# Values estimated by a neural network for known or invented materials

With ML-r2SCAN+rVV10, we obtain for Ba₂SrAl₂P₄ in C2/m an electron effective mass m* of 0.36 m0.